| Formula | Space group | Case | Theory | Remark | Result |
|---|---|---|---|---|---|
| Ag-In compound Ag5In6 | C2/m | - | ML-r2SCAN | - | E_coh with spin-orbit coupling 2.56 eV atom⁻¹ |
| Sc-Co-Rh-Au compound Sc6CoRh2Au | P2/m | - | ML-r2SCAN | - | Poisson ratio 0.324 |
| Pd2TiAl | P4/mmm | - | ML-r2SCAN | - | ρ0λ product 10.9 ×10⁻¹⁶ Ω m² |
| francium potassium protactinium chloride (FrK2PaCl6) | C2/m | - | ML-r2SCAN+U shifted to the HSE06 gap | - | direct optical absorption onset E_onset at 10 μm⁻¹ 2.89 eV |
| La3Si | Cmcm | - | ML-r2SCAN | - | small-sphere absorption in water over the 700–1350 nm range 4.59 μm²/μm³ |
| Ni (001) on a TiAl-terminated antiperovskite-structured Ti3AlN (001) substrate | - | - | ML-r2SCAN+rVV10 | this method failed a lab check | Young contact angle θY 58 degrees |
| zirconium scandium aluminum sulfide (Zr8Sc12Al9S3) | Immm | - | ML-r2SCAN | - | Im ε_inter at ħω = 1 eV 32.5 |
| Nb4H6N2O4 | P-1 | - | ML-r2SCAN+rVV10 | - | second-order elastic constant C33 194 GPa |
| CaAlSe2F | Pca2_1 | - | ML-r2SCAN+rVV10 | - | net magnetization 0.000 μB per atom |
| Sr8NbAl7Mo14O10 | P4/mmm | - | ML-r2SCAN | - | shear-wave speed cs 3.40 km/s |
| SrCaYBiO6 | P-1 | - | ML-r2SCAN+rVV10 | - | mass density 6.08 g cm⁻³ |
| MgGaSiAs3 | P222_1 | - | ML-r2SCAN+rVV10 shifted to the HSE06 gap | - | direct optical absorption onset E_onset at 1 μm⁻¹ 1.96 eV |
| Zn(0001) on LiF(001) (rock salt structure) | - | - | ML-r2SCAN+rVV10 | this method failed a lab check | Young contact angle θY 118 degrees |
| CuPd (110) on an anti-CdI2-structured Ta2C (0001) substrate | - | - | ML-r2SCAN+rVV10 | this method failed a lab check | Young contact angle θY 0 degrees |
| strontium palladium bismuth phosphide (Sr2Pd4BiP3) | P-4m2 | - | ML-r2SCAN | - | Im ε_inter at ħω = 1.5 eV 16.2 |
| cadmium lanthanum iridium oxide (CdLa2IrO6) | P2_1/c | - | ML-r2SCAN | - | mean-field transition temperature TMF 14.3 K |
| GaCo16Ge7As8 | C2/m | - | ML-r2SCAN | - | longitudinal wave speed cL 5.74 km/s |
| niobium vanadium nickel phosphide (Nb4VNi4P4) | I4/m | - | ML-r2SCAN | - | spectral reflectance R(λ) at 650 nm 52.9 % |
| CdGa2S4 (cadmium thiogallate) | R-3m | - | ML-r2SCAN+rVV10 | - | energy separation between the two lowest conduction bands 0.60 eV |
| Mg24Al13Ga2Ir3Pd4 | P3m1 | - | ML-r2SCAN | - | saturation magnetisation μ_0M_s 0.018 T |
| potassium sodium copper fluoride (KNa3Cu4F12) | Im-3 | - | ML-r2SCAN with spin–orbit coupling | - | spin-orbit-induced spin splitting in the conduction band 0.0 meV |
| cadmium zinc telluride (CdZn4Te5) | P2_1 | (10-2) surface | ML-r2SCAN+rVV10 | - | energy of occupied surface states above the valence band maximum 0.233 eV |
| ScZrZnMg | P4mm | - | ML-r2SCAN | - | density of states at the Fermi energy 0.602 per eV per atom |
| La4N2S3 | Pnnm | - | ML-r2SCAN | - | second-order elastic constant C12 44 GPa |
| (Mg0.78Ba0.22)O glass | - | - | ML-r2SCAN+rVV10 | a learned potential made the glass | mean bond length 2.268 Å |
| Ti-Nb-Cu-Pt compound Ti12Nb2Cu2Pt19 | C2/m | - | ML-r2SCAN | - | ρ0λ product 25.9 ×10⁻¹⁶ Ω m² |
| barium lead oxide (BaPb3O4) | P-62c | - | ML-DD-r2SCANH with spin-orbit coupling | - | lowest direct band-to-band transition energy minus band gap in DD-r2SCANH 0.013 eV |
| Li6AsS5I | Pmn2_1 | - | ML-r2SCAN | - | maximum longitudinal piezoelectric coefficient d33* 9.4 pC/N |
| Sc2Pd2Au3Al | Cm | - | ML-r2SCAN | - | Im ε_inter at ħω = 5 eV 8.38 |
| thulium rhodium antimonide (TmRhSb) | F-43m | - | ML-r2SCAN | probably metallic, and in good metals electrons carry most of the heat | theoretical minimum κL 0.606 W/m·K |
| Co3Te2P3Os | Pnma | - | ML-r2SCAN | - | modulus of hydrostatic compression 156 GPa |
| ZrVO4F | C2/m | - | ML-r2SCAN | - | second-order elastic constant C12 71 GPa |